compound & space group & theory & remark & highest-frequency Γ mode without LO–TO splitting [1/cm] \\
\hline
Be2ScO2(BO3) & P1 & ML-r2SCAN & without LO-TO splitting & 1357 \\
Cs2SiAs2 & Ibam & ML-r²SCAN+rVV10 & without LO-TO splitting & 413 \\
hexagonal Mg$_4$PbC$_3$ & P6$_3$/mmc & ML-r2SCAN & without LO-TO splitting & 870 \\
BaSr3Ce2Mg2S10 & P-1 & ML-r2SCAN & without LO-TO splitting & 350 \\
Ba2MnTe3 & Pnma & ML-r²SCAN+rVV10 & without LO-TO splitting & 191 \\
monoclinic SrTa$_2$V$_2$O$_{11}$ & Cc & ML-r2SCAN & without LO-TO splitting & 1031 \\
tetragonal CaMg$_3$SiP$_4$ & I4$_1$/a & ML-r2SCAN & without LO-TO splitting & 485 \\
monoclinic Na$_2$CaGeRuF$_{14}$ & C2/m & ML-r²SCAN+rVV10 & without LO-TO splitting & 721 \\